crystal & symmetry & case & functional & ionization potential [eV] \\
\hline
Ca$_{2}$H$_{3}$I(10-11) & No. 164 & from the bulk band edges & ML-r²SCAN & 3.91 \\